These calculated values have been blurred a little, so none is exact

At the approximate DFT-HSE06 level, carbon replacing aluminum complexed with lanthanum replacing aluminum (C_Al–La_Al) in corundum (Al2O3) (remark: C_Al–La_Al(-3) has rearranged away from the named sites) shows a (2−/3−) CTL above the VBM of 6.26 eV.
At the approximate DFT-HSE06 level, Ti on Zr's site in monoclinic ZrO2 (P21/c) shows a (−/2−) CTL above the VBM of 5.29 eV.
At the approximate DFT-HSE06 level, strontium replacing hafnium complexed with a hydrogen interstitial defect (Sr_Hf–H_i) in ferroelectric orthorhombic HfO2 (remark: the host may rearrange around Sr_Hf–H_i(+2); the host may rearrange around Sr_Hf–H_i(+1)) shows a (2+/+) CTL above the VBM of 0.53 eV.
According to approximate DFT-HSE06, B on Ga's site next to Fe on Ga's site in wurtzite GaN (P63mc) has a (0/−) CTL above the VBM of 2.51 eV.